{"formula": "ZnNiHg₃S₅", "sg": "No. 1", "case": "antisite Ni on the Zn sublattice, Δμ at the growth limit of lowest defect ΔH_f", "xc": "ML-r2SCAN with HSE06 band edges", "remark": "further charges may be stable", "defect formation energy at the valence band maximum (q = +1) [eV]": -0.11}
{"formula": "CdGaPSe", "sg": "No. 18", "case": "antisite P on the Se sublattice, Δμ at the growth limit of lowest defect ΔH_f", "xc": "ML-r2SCAN+rVV10 with HSE06 band edges", "remark": "further charges may be stable", "defect formation energy at the valence band maximum (q = +1) [eV]": 1.21}
{"formula": "AgCuCdSiTe₄", "sg": "No. 82", "case": "Ba-for-Ag substitution, Δμ at the growth limit of lowest defect ΔH_f", "xc": "ML-r2SCAN+rVV10 with HSE06 band edges", "remark": "further charges may be stable", "defect formation energy at the valence band maximum (q = +1) [eV]": 1.78}
{"formula": "Bi₆WSe₁₂", "sg": "No. 148", "case": "W vacancy, Δμ at the growth limit of lowest defect ΔH_f", "xc": "ML-r2SCAN with HSE06 band edges", "remark": "further charges may be stable", "defect formation energy at the valence band maximum (q = +1) [eV]": 1.60}
{"formula": "ordered Ba₀.₇₅Sr₀.₂₅O", "sg": "No. 65", "case": "Ca-for-Sr substitution, Δμ at the growth limit of lowest defect ΔH_f", "xc": "ML-r2SCAN with HSE06 band edges", "remark": "further charges may be stable", "defect formation energy at the valence band maximum (q = +1) [eV]": 0.22}
{"formula": "Mg5SeS4", "sg": "I4/mmm", "case": "interstitial H, in the growth that favours it most", "xc": "ML-r2SCAN with HSE06 band edges", "remark": "further charges may be stable", "defect formation energy at the valence band maximum (q = +1) [eV]": 0.28}
{"formula": "AgGaP₂Se₆", "sg": "No. 163", "case": "S-for-Se substitution, Δμ at the growth limit of lowest defect ΔH_f", "xc": "ML-r2SCAN+rVV10 with HSE06 band edges", "remark": "further charges may be stable", "defect formation energy at the valence band maximum (q = +1) [eV]": 0.22}
{"formula": "Ba₄ZrS₆", "sg": "No. 167", "case": "Zr vacancy, Δμ at the growth limit of lowest defect ΔH_f", "xc": "ML-r2SCAN+rVV10 with HSE06 band edges", "remark": "further charges may be stable", "defect formation energy at the valence band maximum (q = +1) [eV]": 1.96}
{"formula": "olivine-type Ca₂SiSe₄", "case": "Mg-for-Ca substitution, Δμ at the growth limit of lowest defect ΔH_f", "xc": "ML-r2SCAN+rVV10 with HSE06 band edges", "remark": "further charges may be stable", "defect formation energy at the valence band maximum (q = +1) [eV]": -0.08}
{"formula": "LaYTe₃", "sg": "No. 63", "case": "I-for-Te substitution, Δμ at the growth limit of lowest defect ΔH_f", "xc": "ML-r2SCAN+rVV10 with HSE06 band edges", "remark": "further charges may be stable", "defect formation energy at the valence band maximum (q = +1) [eV]": -0.47}
{"formula": "Cu₂CdSnSe₂S₂", "sg": "No. 5", "case": "interstitial H atom, Δμ at the growth limit of lowest defect ΔH_f", "xc": "ML-r2SCAN with HSE06 band edges", "remark": "further charges may be stable", "defect formation energy at the valence band maximum (q = +1) [eV]": 0.87}
{"formula": "RbMgCl₃", "sg": "No. 62", "case": "antisite Mg on the Rb sublattice, Δμ at the growth limit of lowest defect ΔH_f", "xc": "ML-r2SCAN+rVV10 with HSE06 band edges", "remark": "further charges may be stable", "defect formation energy at the valence band maximum (q = +1) [eV]": -3.11}
{"formula": "Ba₂P₂TeO₉", "sg": "No. 2", "case": "N-for-O substitution, Δμ at the growth limit of lowest defect ΔH_f", "xc": "ML-r2SCAN with HSE06 band edges", "remark": "further charges may be stable", "defect formation energy at the valence band maximum (q = +1) [eV]": 3.07}
{"formula": "AlSe", "sg": "No. 160", "case": "interstitial H atom, Δμ at the growth limit of lowest defect ΔH_f", "xc": "ML-r2SCAN+rVV10 with HSE06 band edges", "remark": "further charges may be stable", "defect formation energy at the valence band maximum (q = +1) [eV]": 0.84}
{"formula": "Zn₄ZrSn₃O₁₂", "sg": "No. 107", "case": "interstitial H atom, Δμ at the growth limit of lowest defect ΔH_f", "xc": "ML-r2SCAN with HSE06 band edges", "remark": "further charges may be stable", "defect formation energy at the valence band maximum (q = +1) [eV]": -2.11}
{"formula": "Sr3Ga2P4", "sg": "Pnnm", "case": "O on P's site, in the growth that favours it most", "xc": "ML-r2SCAN+rVV10 with HSE06 band edges", "remark": "further charges may be stable", "defect formation energy at the valence band maximum (q = +1) [eV]": 0.91}
{"formula": "Hf₂RhIrAs₂", "sg": "No. 6", "case": "S-for-As substitution, Δμ at the growth limit of lowest defect ΔH_f", "xc": "ML-r2SCAN with HSE06 band edges", "remark": "further charges may be stable", "defect formation energy at the valence band maximum (q = +1) [eV]": 1.33}
{"formula": "LaCuSe₂", "sg": "No. 14", "case": "Sc-for-Cu substitution, Δμ at the growth limit of lowest defect ΔH_f", "xc": "ML-r2SCAN with HSE06 band edges", "remark": "further charges may be stable", "defect formation energy at the valence band maximum (q = +1) [eV]": 2.24}
{"formula": "CdSiP2", "sg": "I-42d", "case": "P on Cd's site, in the growth that favours it most", "xc": "ML-r2SCAN with HSE06 band edges", "remark": "further charges may be stable", "defect formation energy at the valence band maximum (q = +1) [eV]": 1.08}
{"formula": "BaTeO₄", "sg": "No. 60", "case": "La-for-Ba substitution, Δμ at the growth limit of lowest defect ΔH_f", "xc": "ML-r2SCAN with HSE06 band edges", "remark": "further charges may be stable", "defect formation energy at the valence band maximum (q = +1) [eV]": -2.28}
{"formula": "CsOH", "sg": "No. 62", "case": "Ba-for-Cs substitution, Δμ at the growth limit of lowest defect ΔH_f", "xc": "ML-r2SCAN with HSE06 band edges", "remark": "further charges may be stable", "defect formation energy at the valence band maximum (q = +1) [eV]": -2.83}
{"formula": "BaZn₃TiN₄", "sg": "No. 8", "case": "Ba vacancy, Δμ at the growth limit of lowest defect ΔH_f", "xc": "ML-r2SCAN with HSE06 band edges", "remark": "further charges may be stable", "defect formation energy at the valence band maximum (q = +1) [eV]": 4.00}
{"formula": "TlGaP₂", "sg": "No. 160", "case": "Pb-for-Tl substitution, Δμ at the growth limit of lowest defect ΔH_f", "xc": "ML-r2SCAN with HSE06 band edges", "remark": "further charges may be stable", "defect formation energy at the valence band maximum (q = +1) [eV]": 0.17}
{"formula": "BaW₂TeO₉", "sg": "No. 4", "case": "Te vacancy, Δμ at the growth limit of lowest defect ΔH_f", "xc": "ML-r2SCAN with HSE06 band edges", "remark": "further charges may be stable", "defect formation energy at the valence band maximum (q = +1) [eV]": 3.45}